Surrogate-model predictions

compound	method	remark	work of separation [J/m²]
I-42d ZnSiAs2(100) on Pm-3m KMgH3(100)	ML-predicted r2SCAN+rVV10	-	0.98
P63/mmc SrCuAs(0001) on I-42d CuGaS2(110)	ML-predicted r2SCAN+rVV10	-	0.77
P$\bar{3}$m1 CaMg$_2$As$_2$ (10$\bar{1}$1) grown on R$\bar{3}$m La$_2$GeI$_2$ (0001)	ML-predicted r2SCAN+rVV10	-	0.29
Fm$\bar{3}$m Ir (100) grown on Cmcm Y$_3$Ge$_4$ (001)	ML-predicted r2SCAN+rVV10	-	4.3
P4$_2$/mnm RuO$_2$ (110) grown on P6$_3$/mmc Ru (10$\bar{1}$1)	ML-predicted r2SCAN+rVV10	-	3.01
I4$_1$/amd Zr$_9$S$_2$ (001) grown on Pm$\bar{3}$m CsHgF$_3$ (100)	ML-predicted r2SCAN+rVV10	this method failed a lab check: work of separation	5.47
Fm$\bar{3}$m Ac (110) grown on Fd$\bar{3}$m Mg$_2$GeO$_4$ (110)	ML-predicted r2SCAN+rVV10	this method failed a lab check: work of separation	2.79
R$\bar{3}$c LaCuO$_3$ (01$\bar{1}$2) grown on Fm$\bar{3}$m Pd (110)	ML-predicted r2SCAN+rVV10	-	2.55
Im-3m Cs(100) on Pm-3m YAg(111)	ML-predicted r2SCAN+rVV10	-	0.82
Fdd2 Ag2O3(110) on P63/mmc WSe2(0001)	ML-predicted r2SCAN+rVV10	-	0.82
P2/c Lu$_2$WO$_6$ (001) grown on R3c BiAlO$_3$ (11$\bar{2}$0)	ML-predicted r2SCAN+rVV10	-	2.64
Pm-3m YB6(110) on F-43m VFeSb(110)	ML-predicted r2SCAN+rVV10	this method failed a lab check: work of separation	3.67
R3m Sb2TeSe2(0001) on P42/mnm SnO2(101)	ML-predicted r2SCAN+rVV10	-	0.43
P6$_3$/mmc Ho (0001) grown on R$\bar{3}$m KTbS$_2$ (10$\bar{1}$4)	ML-predicted r2SCAN+rVV10	this method failed a lab check: work of separation	1.63
Pmmn Cu$_3$Al (100) grown on Fm$\bar{3}$m K$_2$S (111)	ML-predicted r2SCAN+rVV10	this method failed a lab check: work of separation	0.4
Im$\bar{3}$m Ta (100) grown on Fm$\bar{3}$m Co$_2$MnSi (110)	ML-predicted r2SCAN+rVV10	-	4.24